1. Ag(111)/single-layer Sb2Te3 contact: ML-r²SCAN+rVV10 with HSE06 band edges (remark: this method failed a lab check) electron barrier height -0.32 eV
2. Sb(01-12)/single-layer h-BN contact: ML-r²SCAN+rVV10 with HSE06 band edges (remark: this method failed a lab check) electron barrier height 3.00 eV
3. HfSiS/single-layer α-In2Se3 (tetrahedral In down) contact: ML-r²SCAN+rVV10 with HSE06 band edges (remark: this method failed a lab check) electron barrier height 0.68 eV
4. TaSe2/single-layer GaTe contact: ML-r²SCAN+rVV10 with HSE06 band edges (remark: this method failed a lab check) electron barrier height 1.66 eV
5. ZrC(100)/single-layer MoSSe (Se side down) contact: ML-r²SCAN+rVV10 with HSE06 band edges (remark: this method failed a lab check) electron barrier height 0.47 eV
6. Pt(110)/single-layer WSi2N4 contact: ML-r²SCAN+rVV10 with HSE06 band edges (remark: this method failed a lab check) electron barrier height 1.07 eV
7. monolayer SnSe2 on Cd(10-10): ML-r²SCAN+rVV10 with HSE06 band edges (remark: this method failed a lab check) electron barrier height 0.03 eV
8. graphite/single-layer GaTe contact: ML-r²SCAN+rVV10 with HSE06 band edges (remark: this method failed a lab check) electron barrier height 1.05 eV
9. As(0001)/single-layer WSi2N4 contact: ML-r²SCAN+rVV10 with HSE06 band edges (remark: this method failed a lab check) electron barrier height 1.50 eV
10. Ni(111)/single-layer GaTe contact: ML-r²SCAN+rVV10 with HSE06 band edges (remark: this method failed a lab check) electron barrier height 0.70 eV
11. Ti3C2Cl2/single-layer SnS2 contact: ML-r²SCAN+rVV10 with HSE06 band edges (remark: this method failed a lab check) electron barrier height 0.25 eV
12. NbS2/single-layer h-BN contact: ML-r²SCAN+rVV10 with HSE06 band edges (remark: this method failed a lab check) electron barrier height 3.93 eV
13. Nb(110)/single-layer ZrS3 contact: ML-r²SCAN+rVV10 with HSE06 band edges (remark: this method failed a lab check) electron barrier height -0.04 eV
14. monolayer MoS2 on Ti(10-11): ML-r²SCAN+rVV10 with HSE06 band edges (remark: this method failed a lab check) electron barrier height 1.01 eV
15. Pd(100)/single-layer MoTe2 contact: ML-r²SCAN+rVV10 with HSE06 band edges (remark: this method failed a lab check) electron barrier height 0.86 eV
16. ZrSiSe/single-layer SnSe contact: ML-r²SCAN+rVV10 with HSE06 band edges (remark: this method failed a lab check) electron barrier height 1.40 eV